# Learned estimates of DFT results for known or invented materials

| Crystal | Theory | Interface energy [J/m²] |
|---|---|---|
| Pt₂Ge on an InGaP₂(110) substrate | ML-r²SCAN | 0.2 |
| Pt₂Te₃ on an InAs(110) substrate | ML-r²SCAN | 0.5 |
| MoN on an AlGaAs₂(110) substrate | ML-r²SCAN | -2.4 |
| YB₂ on a Si(111) substrate, with segregated Sc | ML-r²SCAN | 0.3 |